Estimates from a network trained on simulations for known or invented materials (not simulated directly)

Calculations on Be$_{3}$Pt$_{5}$ (space group Cmmm) with ML-r2SCAN yield an estimated band gap E$_{g}$ of 0.00 eV.
Calculations on Eu2Si5N8 (space group Pmn21) with ML-r2SCAN yield an estimated band gap E$_{g}$ of 0.58 eV.
With ML-r2SCAN, we obtain for Ta2W17Ir (space group P4/nmm) an estimated band gap E$_{g}$ of 0.00 eV.
Calculations on KN$_{4}$Ti$_{3}$ (space group Pm) with ML-r2SCAN yield an estimated band gap E$_{g}$ of 0.00 eV.
Calculations on C$_{2}$H$_{12}$F$_{6}$N$_{2}$O$_{6}$Au$_{2}$La$_{2}$ (space group P-1) with ML-r2SCAN+rVV10 yield an estimated band gap E$_{g}$ of 3.46 eV.
With ML-r2SCAN, we obtain for Ag$_{4}$Ga$_{4}$Li$_{5}$ (space group I4/m) an estimated band gap E$_{g}$ of 0.00 eV.
With ML-r2SCAN+U, we obtain for Ni$_{3}$O$_{6}$Tl (space group C2/m) an estimated band gap E$_{g}$ of 0.35 eV.
With ML-r2SCAN, we obtain for LiHoCdP2 (space group #62) (remark: 4f levels left out) an estimated band gap E$_{g}$ of 0.93 eV.